Machine-learning estimates, not calculations

Within ML-DFT-HSE06, Sn replacing Ti paired with Cd replacing Ti in antiferrodistortive SrTiO₃ (remark: shallow levels aren't counted) is found to have a transition level above valence band (+1/0) of 0.45 eV. Mg replacing Zr paired with Mg replacing Hf in HfZrO₄ [Pc, #7] (alloy in an ordered configuration) was studied in ML-DFT-HSE06 (remark: shallow levels aren't counted), where its transition level above valence band (+1/0) equals 0.64 eV. Interstitial Na paired with interstitial Mn in baddeleyite-type HfO₂ was studied in surrogate DFT-HSE06 (remark: shallow levels aren't counted), where its transition level above valence band (0/-1) equals 5.48 eV. Within ML-predicted DFT-HSE06, Ge on Y's site next to interstitial N in cubic Y2O3 [Ia-3] (remark: shallow levels aren't counted) is found to have a transition level above valence band (-2/-3) of 4.52 eV. Within ML-predicted DFT-HSE06, C replacing O paired with Al replacing Ge in hexagonal GeO₂ (remark: shallow levels aren't counted) is found to have a transition level above valence band (0/-1) of 3.84 eV. Within ML-DFT-HSE06, Cd on B's site next to Si on N's site in h-BN [P63/mmc] (remark: shallow levels aren't counted) is found to have a transition level above valence band (+4/+3) of 0.37 eV. A native Si interstitial paired with Sb replacing C in 4H-SiC was studied in ML-estimated DFT-HSE06 (remark: shallow levels aren't counted), where its transition level above valence band (+3/+2) equals 1.46 eV. S replacing O paired with Ca replacing Al in alpha-Al₂O₃ [R3̄c, #167] was studied in ML-estimated DFT-HSE06 (remark: shallow levels aren't counted), where its transition level above valence band (0/-1) equals 2.56 eV. Within estimated DFT-HSE06, Sn replacing Ce paired with Cl replacing O in ceria (CeO₂) (remark: shallow levels aren't counted) is found to have a transition level above valence band (+1/0) of 3.23 eV. An Al vacancy paired with Ca replacing Al in cubic AlAs was studied in ML-predicted DFT-HSE06 (remark: shallow levels aren't counted), where its transition level above valence band (-3/-4) equals 1.91 eV. Within surrogate DFT-HSE06, a substitutional Ru dopant paired with a substitutional Bi dopant in diamond-cubic Ge [Fd3̄m, #227] (remark: shallow levels aren't counted) is found to have a transition level above valence band (+3/+2) of 0 eV. Within ML-DFT-HSE06, S replacing O paired with C replacing O in rutile TiO₂ (remark: shallow levels aren't counted) is found to have a transition level above valence band (+8/+6) of 1.21 eV. Interstitial Fe paired with P replacing N in wurtzite GaN was studied in ML-predicted DFT-HSE06 (remark: shallow levels aren't counted), where its transition level above valence band (+1/0) equals 2.67 eV. Within ML-predicted DFT-HSE06, W replacing Sc paired with Te replacing O in cubic Sc₂O₃ [Ia3̄, #206] (remark: shallow levels aren't counted) is found to have a transition level above valence band (+1/0) of 4.46 eV. Interstitial Mn paired with a substitutional Pt dopant in c-Si was studied in ML-DFT-HSE06 (remark: shallow levels aren't counted), where its transition level above valence band (+2/+1) equals 0.04 eV. Sn replacing Al paired with Mn replacing Al in w-AlN was studied in ML-estimated DFT-HSE06 (remark: shallow levels aren't counted), where its transition level above valence band (+2/+1) equals 0.8 eV. Within surrogate DFT-HSE06, interstitial F paired with interstitial Cu in alpha-quartz SiO₂ (remark: shallow levels aren't counted) is found to have a transition level above valence band (0/-2) of 6.74 eV. Sc replacing Mg paired with Nb replacing Mg in MgO [Fm3̄m, #225] was studied in surrogate DFT-HSE06 (remark: shallow levels aren't counted), where its transition level above valence band (+4/+3) equals 2.07 eV. Si replacing In paired with Sb replacing In in cubic InP [F4̄3m, #216] was studied in estimated DFT-HSE06 (remark: shallow levels aren't counted), where its transition level above valence band (+2/+1) equals 1.18 eV. As on O's site next to a vacancy of O in wurtzite ZnO [P63mc] was studied in estimated DFT-HSE06 (remark: shallow levels aren't counted), where its transition level above valence band (+3/+2) equals 0.15 eV. Within ML-predicted DFT-HSE06, K on C's site next to Te on C's site in C [Fd-3m] (remark: shallow levels aren't counted) is found to have a transition level above valence band (+1/0) of 2.85 eV. Sr replacing Ga paired with In replacing Ga in zinc-blende GaP was studied in ML-estimated DFT-HSE06 (remark: shallow levels aren't counted), where its transition level above valence band (+1/0) equals 0.07 eV. Ti replacing Mo paired with Ni replacing Mo in molybdenite (MoS₂) [P6₃/mmc, #194] was studied in ML-DFT-HSE06 (remark: shallow levels aren't counted), where its transition level above valence band (-2/-3) equals 1.37 eV. Interstitial Cu paired with Ta replacing B in cubic BAs was studied in ML-DFT-HSE06 (remark: shallow levels aren't counted), where its transition level above valence band (+2/+1) equals 0.64 eV. Interstitial H paired with Be replacing In in c-In₂O₃ was studied in ML-estimated DFT-HSE06 (remark: shallow levels aren't counted), where its transition level above valence band (+1/0) equals 0.69 eV. Interstitial Li paired with interstitial Cr in 2H-WSe₂ [P6₃/mmc, #194] was studied in ML-predicted DFT-HSE06 (remark: shallow levels aren't counted), where its transition level above valence band (+1/0) equals 1.12 eV. N on O's site next to interstitial vanadium (V, which isn't a vacancy) in beta-Ga2O3 [C2/m] was studied in surrogate DFT-HSE06 (remark: shallow levels aren't counted), where its transition level above valence band (+4/+2) equals 0.83 eV. Within ML-estimated DFT-HSE06, interstitial K paired with an As vacancy in zinc-blende GaAs (remark: shallow levels aren't counted) is found to have a transition level above valence band (+2/0) of 0.52 eV. Within ML-estimated DFT-HSE06, In on Zr's site next to Sn on Zr's site in monoclinic ZrO2 [P21/c] (remark: shallow levels aren't counted) is found to have a transition level above valence band (+1/0) of 0.45 eV. A W vacancy paired with Y replacing W in tungstenite (WS₂) [P6₃/mmc, #194] was studied in surrogate DFT-HSE06 (remark: shallow levels aren't counted), where its transition level above valence band (-2/-3) equals 1.15 eV. Zn replacing Ga paired with Sr replacing Ga in cubic GaSb was studied in ML-predicted DFT-HSE06 (remark: shallow levels aren't counted), where its transition level above valence band (-1/-2) equals 0.21 eV. Within ML-predicted DFT-HSE06, interstitial Cr paired with Cl replacing O in wurtzite BeO [P6₃mc, #186] (remark: shallow levels aren't counted) is found to have a transition level above valence band (+3/+2) of 3.13 eV.